# Properties predicted by machine learning for known or invented materials (not calculations)

Q: What does ML-DFT (r2SCAN) give for the (001) surface of Ag5Cl5F2 (C2/m)?
A: The work function is 6.51 eV.